Compound; Space group; System; Theory; Remark; Result
Na2ZrS3; C2/m; -; ML-HSE06+D3; -; estimated band gap 2.74 eV
amorphous Si78Y15La7 oxynitride with 17% N; -; -; ML-r²SCAN; a learned potential made the glass; formation energy per atom -2.73 eV/atom
orthorhombic CsS(101) on a cubic ZnGa2O4(111) substrate; -; -; ML-r²SCAN+rVV10 with HSE06 band edges; -; barrier height for holes going from CsS to ZnGa2O4 1.35 eV
InAlHfO5; P-1; temperature: 300 K; ML-r²SCAN; -; lattice thermal conductivity κ_pure of isotopically pure material 6.2 W m-1 K-1
β-AlScO3–β-Ga2O3 heterointerface, pseudomorphic on β-Al1.5In0.25Ga0.25O3(010); -; -; an ML model of a dielectric-dependent hybrid + SOC; this method failed a lab check; barrier height for holes going from β-AlScO3 to β-Ga2O3 0.05 eV
C14H14Cl2N4O4; P21/c; -; ML-HSE; -; estimated band gap 3.47 eV
Cu2WO5; C2/m; (100) surface plane, from the bulk band edges; ML-r²SCAN; -; IP 6.32 eV
AgMg(110) on InTaO4(−111) (wolframite structure); -; -; ML-r²SCAN+rVV10; this method failed a lab check; separation work 1.52 J/m²
InSe monolayer contacted by CoSi2(111); -; -; ML-r²SCAN+rVV10 with HSE06 band edges; this method failed a lab check; n-SBH 0.74 eV
In0.5Al0.125Ga0.375As0.6875P0.3125–Al0.875In0.125As heterointerface, pseudomorphic on GaAs(001); -; -; ML-HSE06 + SOC; this method failed a lab check; barrier height for holes going from In0.5Al0.125Ga0.375As0.6875P0.3125 to In0.125Al0.875As 0.35 eV
LuAl72O72N23; P3m1; -; ML-HSE; -; estimated band gap 3.00 eV
Ge22Sb12Se66 glass (at.%); -; -; ML-HSE; a learned potential made the glass; estimated energy gap excluding band tails 2.26 eV
La2SrBi3; P-3m1; -; ML-r²SCAN+rVV10; -; Drude plasma energy ħΩ_p 2.59 eV
Pnma Cr3C2(101) on P63/mmc MgMoN2(10-12); -; -; ML-r²SCAN+rVV10; this method failed a lab check; ideal work of separation (W_sep) 3.61 J/m²
BaNaTaGeSO9; P21; (100) surface plane; ML-RPBE; -; E_ads(O) from RPBE 3.12 eV
BaSc2Te4; Pnma; Co on Sc's site; ML-r²SCAN+rVV10 with HSE06 band edges; further charges may be stable; (+/0) CTL above the VBM 0.01 eV